## triclinic lead rhodium vanadium oxide PbRh₆V₄O₂₀ (No. 2)
ML-r2SCAN shifted to the HSE06 gap results
absorption threshold for vertical transitions at α = 1 μm⁻¹: 2.3 eV

## orthorhombic YMoRu intermetallic (No. 74)
ML-r2SCAN results
absolute spin polarisation at the Fermi level: 4 %

## hexagonal tantalum vanadium gallium carbide TaVGaC (No. 187)
ML-r2SCAN results
spin polarisation P(E_F): 0 %

## Mo(110) on WB(112) (α-MoB structure)
ML-r2SCAN+rVV10 results
remark: this method failed a lab check
W_ad (capped at 2γ_metal): 5 J m⁻²